## Ga₀.₅₆₂₅In₀.₄₃₇₅P/GaSb₀.₅P₀.₅ interface, (110) orientation, at the in-plane lattice constant of GaAs
ML-HSE06 + spin-orbit coupling results
remark: this method failed a lab check
VBO (In₀.₄₃₇₅Ga₀.₅₆₂₅P − GaP₀.₅Sb₀.₅): -0.85 eV

## Al₀.₇₅In₀.₂₅P/GaAs interface, (110) orientation, at the in-plane lattice constant of InAs₀.₈₇₅P₀.₁₂₅
ML-HSE06 + spin-orbit coupling results
remark: this method failed a lab check
VBO (In₀.₂₅Al₀.₇₅P − GaAs): -0.66 eV

## Al₀.₁₈₇₅Ga₀.₈₁₂₅As₀.₈₁₂₅P₀.₁₈₇₅/In₀.₁₂₅Al₀.₀₆₂₅Ga₀.₈₁₂₅As interface, (001) orientation, at the in-plane lattice constant of GaAs₀.₅₆₂₅P₀.₄₃₇₅
ML-HSE06 + spin-orbit coupling results
remark: this method failed a lab check
VBO (Al₀.₁₈₇₅Ga₀.₈₁₂₅As₀.₈₁₂₅P₀.₁₈₇₅ − In₀.₁₂₅Al₀.₀₆₂₅Ga₀.₈₁₂₅As): -0.25 eV

## Al₀.₇₅In₀.₂₅As/Ga₀.₅In₀.₅As interface, (110) orientation, at the in-plane lattice constant of InP
ML-HSE06 + spin-orbit coupling results
remark: this method failed a lab check
VBO (In₀.₂₅Al₀.₇₅As − In₀.₅Ga₀.₅As): -0.32 eV

## In₀.₅Al₀.₁₈₇₅Ga₀.₃₁₂₅As/Al₀.₆₂₅In₀.₃₇₅P₀.₅Sb₀.₅ interface, (001) orientation, at the in-plane lattice constant of InP
ML-HSE06 + spin-orbit coupling results
remark: this method failed a lab check
VBO (In₀.₅Al₀.₁₈₇₅Ga₀.₃₁₂₅As − Al₀.₆₂₅In₀.₃₇₅P₀.₅Sb₀.₅): -0.17 eV

## AlAs0.5Sb0.5/GaP0.25Sb0.75 on InP(110)
ML-HSE06 + spin-orbit coupling results
remark: this method failed a lab check
VBO (AlAs₀.₅Sb₀.₅ − GaP₀.₂₅Sb₀.₇₅): -0.64 eV

## AlAs0.25Sb0.75/In0.6875Al0.25Ga0.0625As0.9375Sb0.0625 on In0.75Al0.25As(001)
ML-HSE06 + spin-orbit coupling results
remark: this method failed a lab check
VBO (AlAs₀.₂₅Sb₀.₇₅ − In₀.₆₈₇₅Al₀.₂₅Ga₀.₀₆₂₅As₀.₉₃₇₅Sb₀.₀₆₂₅): 0.19 eV

## In₀.₃₁₂₅Al₀.₆₈₇₅As₀.₃₇₅P₀.₆₂₅/Ga₀.₇₅Al₀.₂₅As interface, (001) orientation, at the in-plane lattice constant of GaAs
ML-HSE06 + spin-orbit coupling results
remark: this method failed a lab check
VBO (In₀.₃₁₂₅Al₀.₆₈₇₅As₀.₃₇₅P₀.₆₂₅ − Al₀.₂₅Ga₀.₇₅As): -0.48 eV

## Al₀.₈₇₅In₀.₁₂₅As/InP₀.₃₇₅As₀.₆₂₅ interface, (001) orientation, at the in-plane lattice constant of InP
ML-HSE06 + spin-orbit coupling results
remark: this method failed a lab check
VBO (In₀.₁₂₅Al₀.₈₇₅As − InAs₀.₆₂₅P₀.₃₇₅): -0.28 eV

## Zn₀.₈₇₅Mg₀.₁₂₅S₀.₉₃₇₅Te₀.₀₆₂₅/Ga₀.₆₂₅Al₀.₃₇₅P interface, (001) orientation, at the in-plane lattice constant of AlAs₀.₁₂₅P₀.₈₇₅
ML-HSE06 + spin-orbit coupling results
remark: this method failed a lab check
VBO (Zn₀.₈₇₅Mg₀.₁₂₅S₀.₉₃₇₅Te₀.₀₆₂₅ − Al₀.₃₇₅Ga₀.₆₂₅P): -0.62 eV

## MgTe₀.₈₇₅Se₀.₁₂₅/Hg₀.₁₂₅Mg₀.₈₇₅Se₀.₃₇₅Te₀.₆₂₅ interface, (001) orientation, at the in-plane lattice constant of CdTe
ML-HSE06 + spin-orbit coupling results
remark: this method failed a lab check
VBO (MgSe₀.₁₂₅Te₀.₈₇₅ − Hg₀.₁₂₅Mg₀.₈₇₅Se₀.₃₇₅Te₀.₆₂₅): -0.10 eV

## AlSb₀.₅₆₂₅As₀.₄₃₇₅/ZnTe interface, (110) orientation, at the in-plane lattice constant of In₀.₃₁₂₅Al₀.₂₅Ga₀.₄₃₇₅As
ML-HSE06 + spin-orbit coupling results
remark: this method failed a lab check
VBO (AlAs₀.₄₃₇₅Sb₀.₅₆₂₅ − ZnTe): 0.05 eV

## In0.5Ga0.5As/AlSb on Al0.4375Ga0.5625As0.5625Sb0.4375(110)
ML-HSE06 + spin-orbit coupling results
remark: this method failed a lab check
VBO (In₀.₅Ga₀.₅As − AlSb): -0.53 eV

## GaP0.9375Sb0.0625/AlP on AlAs0.375P0.625(001)
ML-HSE06 + spin-orbit coupling results
remark: this method failed a lab check
VBO (GaP₀.₉₃₇₅Sb₀.₀₆₂₅ − AlP): 0.79 eV

## Si/GaAs interface, (001) orientation, at the in-plane lattice constant of GaAs₀.₈₁₂₅Sb₀.₁₈₇₅
ML-HSE06 + spin-orbit coupling results
remark: this method failed a lab check
VBO (Si − GaAs): -0.06 eV

## Zn₀.₆₈₇₅Mg₀.₃₁₂₅O/Al₀.₈₇₅In₀.₁₂₅N interface, (0001) orientation, at the in-plane lattice constant of GaN
ML-HSE06 + spin-orbit coupling results
remark: this method failed a lab check
VBO (Mg₀.₃₁₂₅Zn₀.₆₈₇₅O − In₀.₁₂₅Al₀.₈₇₅N): 0.25 eV